Estimates for ideal, clean interfaces

We ran ML-predicted r²SCAN+rVV10 on ScGe(001)/NiB(111) and found that its W_sep is 2.4 J m-2.

When I-42d AgInS2(110) on F-43m InP(110) is calculated with ML-predicted r²SCAN+rVV10, the W_sep is 1.35 J m-2.